Surrogate-model predictions for real and hypothetical materials (not simulated directly)

- Cu2Hg2SO3 (C2/c), (110) surface, from the bulk band edges: ML-r2SCAN ionization potential 5.46 eV
- SnTaSe<sub>2</sub> (P6<sub>3</sub>/mmc): ML-r2SCAN resistivity at 300 K 41.0 μΩ cm
- HfCu<sub>4</sub>ZrFe<sub>2</sub> (R-3m): ML-r2SCAN plasma frequency 3.45 eV
- melt-quenched amorphous As<sub>47</sub>Te<sub>8</sub>Se<sub>45</sub>: ML-r2SCAN+D3 (remark: a learned potential made the glass) estimated gap without tail states 1.52 eV
- SrBa<sub>3</sub>Ge<sub>2</sub> (Pmc2<sub>1</sub>), Sr<sub>i</sub>: ML-r2SCAN with HSE06 band edges (remark: further charges may be stable) transition level above valence band (+1/0) 0.45 eV
- (0001) Mn<sub>4</sub>C<sub>2</sub>F surface (R-3m): ML-r2SCAN surface energy 0.57 J/m²
- LiTaSeS (P6<sub>3</sub>mc), As<sub>S</sub>: ML-HSE06 (remark: further charges may be stable) transition level above valence band (+1/0) 0.01 eV
- RuAl(110) on Ti5Si3(10−10) (Mn5Si3 structure): ML-r2SCAN+rVV10 (remark: this method failed a lab check) work of separation 4.34 J/m²
- CsBe<sub>2</sub>(BSe<sub>3</sub>)F<sub>2</sub> (R32): ML-HSE06 estimated band gap 4.05 eV
- amorphous Zn69Ge16W9Si6 oxide: ML-r2SCAN+rVV10 (remark: a learned potential made the glass) formation energy -1.82 eV/atom
- (041) YGe<sub>3</sub> surface (Cmcm): ML-PBEsol surface energy 1.01 J/m²
- Pm-3m LaCd(100) on Immm RbO(011): ML-r2SCAN+rVV10 with HSE06 band edges (remark: this method failed a lab check) electron barrier 1.63 eV
- Al(001)/Sc<sub>2</sub>Si<sub>2</sub>O<sub>7</sub>(110): ML-r2SCAN+rVV10 with HSE06 band edges electron barrier 1.38 eV
- Sr3BeTe4 (Pnma): ML-r2SCAN+rVV10 shear modulus 19.7 GPa
- Al(Nb) alloy at 550 K: ML-r2SCAN free energy of segregation to grain boundaries -0.38 eV
- a-Mg<sub>0.8</sub>Ga<sub>0.2</sub>O<sub>1.1</sub> deposited on GaN: ML-r2SCAN with hybrid band edges (remark: a learned potential made the glass; this method failed a lab check) electron barrier 0.73 eV
- (001) MnNi surface (P2<sub>1</sub>/c): ML-r2SCAN surface energy 2.07 J/m²
- KHgP (P6<sub>3</sub>/mmc): ML-r2SCAN+rVV10 shear modulus 22.7 GPa
- F-43m InSb(110) covered by R-3m Cs<sub>2</sub>O(0001): ML-r2SCAN+rVV10 (remark: this method failed a lab check) work of separation 0.34 J/m²
- melt-quenched amorphous Ge<sub>30</sub>S<sub>57</sub>Te<sub>13</sub>: ML-r2SCAN (remark: a learned potential made the glass) static dielectric constant 7.6
- Sc<sub>6</sub>Mn<sub>2</sub>Ni<sub>3</sub>Sb<sub>6</sub>Pt<sub>4</sub> (C2/m), neutral V<sub>Sb</sub>, Sb-rich chemical potentials: ML-r2SCAN defect formation energy 3.37 eV
- diamond(001) covered by ScGa: ML-r2SCAN with HSE06 band edges (remark: this method failed a lab check) electron barrier 3.96 eV
- CaGe2 on H-terminated diamond(111): ML-r2SCAN with HSE06 band edges (remark: this method failed a lab check) electron barrier 4.04 eV
- amorphous La56Hf30Ta14 oxide: ML-r2SCAN+rVV10 (remark: a learned potential made the glass) density 7.42 g/cm³
- TaVCr6 (P-6), (10-10) surface: ML-r2SCAN surface energy 2.56 J/m²
- Zn2SeTe (R3m): ML-GW (G0W0 from r2SCAN) estimated band gap 1.96 eV
- Pm-3n Cr<sub>3</sub>Si(110) on I4/mmm Sr<sub>4</sub>P<sub>2</sub>O(001): ML-r2SCAN+rVV10 with HSE06 band edges (remark: this method failed a lab check) electron barrier 0.20 eV
- melt-quenched amorphous 35ZnO–33MgO–32SnO<sub>2</sub> (mol%): ML-r2SCAN+rVV10 (remark: a learned potential made the glass) formation energy -2.03 eV/atom
- (021) LaIn<sub>3</sub>Ti<sub>2</sub>Se<sub>10</sub> surface (C2/m): ML-r2SCAN+rVV10 surface energy 0.44 J/m²
- Na2MgHfO4 (P2/m), neutral O vacancy, O-rich: ML-r2SCAN defect formation energy 7.11 eV
- Lu(SeO<sub>3</sub>)F (P2<sub>1</sub>/m), Cl<sub>O</sub>, in the growth regime where the defect forms most readily: ML-r2SCAN with HSE06 band edges (remark: further charges may be stable) formation energy with Fermi level in mid gap 2.01 eV
- Na<sub>3</sub>Y(LaO<sub>3</sub>)<sub>2</sub> (P2<sub>1</sub>/c): ML-r2SCAN bulk modulus 80 GPa